| Formula | Symmetry | Case | Theory | Remark | Result |
|---|---|---|---|---|---|
| La8AlZn28Ag4Ru7 | P63/mmc | - | ML-r2SCAN meta-GGA | - | plasma frequency ω$_p$ 2.22 eV |
| orthorhombic CsLaNb$_2$O$_7$ | Pmc2$_1$ | (100)-oriented surface | ML-r2SCAN meta-GGA | - | surface energy σ 0.31 J/m2 |
| VFe on c-BN(001) | - | - | ML-r2SCAN meta-GGA | - | interfacial energy per unit area (γ$_{int}$) 3.96 J/m2 |
| tetragonal Sr$_3$Te$_2$S | I4/mmm | - | ML-r2SCAN+rVV10 and HSE06 | - | ε$_∞$ 5.05 |
| cubic MgGa$_7$ | Fm$\bar{3}$m | - | ML-r2SCAN meta-GGA | - | formation energy 0.07 eV per atom |
| AlSb/In0.5625Al0.4375As on InP(001) | - | - | ML-HSE06+SOC | this method failed a lab check | electron barrier from AlSb into In$_{0.5625}$Al$_{0.4375}$As -0.46 eV |
| Rb5TiV4CrO16 | R-3 | - | ML-r2SCAN+U and HSE06 | - | total (electronic + ionic) dielectric constant 9.9 |
| AlAsSb (81.25% Sb)–In$_{0.5}$Al$_{0.5}$As$_{0.875}$Sb$_{0.125}$ heterointerface, (001) orientation, at the in-plane lattice constant of GaSb | - | - | ML-HSE06+SOC | this method failed a lab check | electron barrier from AlAs$_{0.1875}$Sb$_{0.8125}$ into In$_{0.5}$Al$_{0.5}$As$_{0.875}$Sb$_{0.125}$ -0.71 eV |
| tetragonal In$_3$I$_2$Cl | I4/mmm | - | ML-r2SCAN+rVV10 | - | electron effective mass m* 0.31 m₀ |
| P-3m1 Ac2O3(01-11) on C2/m As2S3(001) | - | - | ML-r2SCAN+rVV10 with HSE06 band edges | - | hole barrier from Ac$_2$O$_3$ into As$_2$S$_3$ -0.94 eV |
| In0.75Ga0.25As0.875Sb0.125/In0.625Al0.375P on Al0.6875Ga0.3125As(110) | - | - | ML-HSE06+SOC | this method failed a lab check | electron barrier from In$_{0.75}$Ga$_{0.25}$As$_{0.875}$Sb$_{0.125}$ into In$_{0.625}$Al$_{0.375}$P 0.71 eV |
| cubic CsPbBr$_3$(100) covered by Ruddlesden-Popper Ca$_3$Ti$_2$O$_7$(100) | - | - | ML-r2SCAN+rVV10 with HSE06 band edges | - | hole barrier from Ca$_3$Ti$_2$O$_7$ into CsPbBr$_3$ -2.24 eV |
| LuSc2N2 | P-3m1 | - | ML-r2SCAN meta-GGA | without LO-TO splitting | highest-frequency Γ mode without LO–TO splitting 511 1/cm |
| SrAlF5 | C2/c | - | ML-r2SCAN meta-GGA | - | electron effective mass m* 0.56 m₀ |
| orthorhombic Zn$_3$SnPd$_7$O$_{19}$ | Aea2 | - | ML-r2SCAN+U | - | total (electronic + ionic) dielectric constant 13.2 |
| Hf9Ni4Bi2Pd9 | I4cm | (100) surface | ML-r2SCAN meta-GGA | - | electron work function 4.10 eV |